* AgNi2Ca4 (R-3m, No. 166): ML-r2SCAN meta-GGA Poisson's coefficient ν 0.296
* TaEuRa2O6 (P2_1/c, No. 14): ML-r2SCAN meta-GGA Poisson's coefficient ν 0.310
* CuSrPbO3 (C2/m, No. 12): ML-r2SCAN meta-GGA Poisson's coefficient ν 0.285
* Sc6NiS2 (P-62m): ML-r2SCAN meta-GGA Poisson's coefficient ν 0.286
* InZr4Si (P1, No. 1): ML-r2SCAN meta-GGA Poisson's coefficient ν 0.266
* SrLaAu2Al4 (Amm2): ML-r2SCAN meta-GGA Poisson's coefficient ν 0.249
* Mn2Fe3WGe6O24 (R3, No. 146): ML-r2SCAN+U Poisson's coefficient ν 0.310
* SrCu6SiSnAu7 (P-3, No. 147): ML-r2SCAN meta-GGA Poisson's coefficient ν 0.400
* W2S (Cmmm, No. 65): ML-r2SCAN meta-GGA Poisson's coefficient ν 0.264
* Pb2TeSe6 (P-31m): ML-r2SCAN+rVV10 Poisson's coefficient ν 0.303
* VAu3Sb2 (I4/mmm, No. 139): ML-r2SCAN meta-GGA Poisson's coefficient ν 0.363
* AlNiRh2 (P4/mmm, No. 123): ML-r2SCAN meta-GGA Poisson's coefficient ν 0.306
* Ni4InAl4La13 (I4/mmm, No. 139): ML-r2SCAN meta-GGA Poisson's coefficient ν 0.312
* Cd6HgTe7 (R3, No. 146): ML-r2SCAN+rVV10 Poisson's coefficient ν 0.358
* PdNi2CaBa2Se6 (Cmmm, No. 65): ML-r2SCAN meta-GGA Poisson's coefficient ν 0.318
* MoIn3O7 (P2_1, No. 4): ML-r2SCAN+U Poisson's coefficient ν 0.311